orthorhombic Cd₂PF (Pna2₁) by ML-r²SCAN shifted to the HSE06 gap → photon energy at which the direct absorption coefficient reaches 1 μm⁻¹ 1.80 eV
CsCaNaBr4 (P21/m) by ML-r²SCAN+rVV10 shifted to the HSE06 gap → photon energy at which the direct absorption coefficient reaches 1 μm⁻¹ 5.59 eV
monoclinic C₇H₆Br₂N₄Zn (P2₁/c) by ML-r²SCAN+rVV10 shifted to the HSE06 gap → photon energy at which the direct absorption coefficient reaches 1 μm⁻¹ 4.37 eV
Mg4OBr6 (Pm) by ML-r²SCAN+rVV10 shifted to the HSE06 gap → photon energy at which the direct absorption coefficient reaches 1 μm⁻¹ 5.34 eV
Bi2(SeO4)3 (R-3) by ML-r²SCAN shifted to the HSE06 gap+SOC → photon energy at which the direct absorption coefficient reaches 1 μm⁻¹ 4.43 eV
monoclinic Na₂MgSc₄Si₈O₂₄ (C2/m) by ML-r²SCAN shifted to the HSE06 gap+SOC → photon energy at which the direct absorption coefficient reaches 1 μm⁻¹ 6.53 eV
cubic NbRhSn (F-43m) by ML-r²SCAN shifted to the HSE06 gap → photon energy at which the direct absorption coefficient reaches 1 μm⁻¹ 1.56 eV
orthorhombic NiTiMoO₆ (Pbcn) by ML-r²SCAN shifted to the HSE06 gap → photon energy at which the direct absorption coefficient reaches 1 μm⁻¹ 3.40 eV
tetragonal SrLi₃La₂Nd₂Al₃O₁₃ (P4/nmm) by ML-r²SCAN shifted to the HSE06 gap → photon energy at which the direct absorption coefficient reaches 1 μm⁻¹ 5.44 eV
tetragonal ordered NaGa₀.₅Al₀.₅S₂ (I-4) by ML-r²SCAN shifted to the HSE06 gap → photon energy at which the direct absorption coefficient reaches 1 μm⁻¹ 4.41 eV
N10H22O4 (P21/c) by ML-r²SCAN+rVV10 shifted to the HSE06 gap → photon energy at which the direct absorption coefficient reaches 1 μm⁻¹ 6.48 eV
orthorhombic BiMgS₂Br (Fmmm) by ML-r²SCAN shifted to the HSE06 gap+SOC → photon energy at which the direct absorption coefficient reaches 1 μm⁻¹ 2.16 eV
orthorhombic Cs₂Mg₃O₄ (Ibam) by ML-r²SCAN shifted to the HSE06 gap → photon energy at which the direct absorption coefficient reaches 1 μm⁻¹ 5.25 eV
monoclinic Sr₄SbNF₂ (P2/m) by ML-r²SCAN+rVV10 shifted to the HSE06 gap → photon energy at which the direct absorption coefficient reaches 1 μm⁻¹ 1.74 eV
cubic NiPt(CAs)₆ (Fm-3m) by ML-r²SCAN shifted to the HSE06 gap → photon energy at which the direct absorption coefficient reaches 1 μm⁻¹ 2.35 eV
tetragonal TlSb₄F₁₃ (I-4) by ML-r²SCAN shifted to the HSE06 gap → photon energy at which the direct absorption coefficient reaches 1 μm⁻¹ 6.12 eV
CaLa2H8 (Immm) by ML-r²SCAN shifted to the HSE06 gap → photon energy at which the direct absorption coefficient reaches 1 μm⁻¹ 2.88 eV
triclinic LaTlGeSeS₃ (P-1) by ML-r²SCAN+rVV10 shifted to the HSE06 gap → photon energy at which the direct absorption coefficient reaches 1 μm⁻¹ 2.92 eV
Ag2CdSiTe4 (Pmn21) by ML-r²SCAN+rVV10 shifted to the HSE06 gap → photon energy at which the direct absorption coefficient reaches 1 μm⁻¹ 1.41 eV
Fr8BeHgAs4 (Pmc21) by ML-r²SCAN+rVV10 shifted to the HSE06 gap → photon energy at which the direct absorption coefficient reaches 1 μm⁻¹ 1.32 eV
monoclinic ordered Na₀.₅K₁.₅AgAs (Pm) by ML-r²SCAN+rVV10 shifted to the HSE06 gap → photon energy at which the direct absorption coefficient reaches 1 μm⁻¹ 1.93 eV
orthorhombic C₅H₈N₂S (Cmcm) by ML-r²SCAN+rVV10 shifted to the HSE06 gap → photon energy at which the direct absorption coefficient reaches 1 μm⁻¹ 4.16 eV
rhombohedral ordered NaAl₀.₆Ga₀.₄Te₀.₈S₁.₂ (R-3) by ML-r²SCAN shifted to the HSE06 gap → photon energy at which the direct absorption coefficient reaches 1 μm⁻¹ 3.46 eV
Sc2OBr3 (C2/m) by ML-r²SCAN+rVV10 shifted to the HSE06 gap → photon energy at which the direct absorption coefficient reaches 1 μm⁻¹ 1.44 eV